A fitted model's guesses for materials that may not exist (not calculations):

Calculations on NaBaAlWO₆ (space group P1) with ML-r2SCAN yield a static dielectric constant κ of 21.2.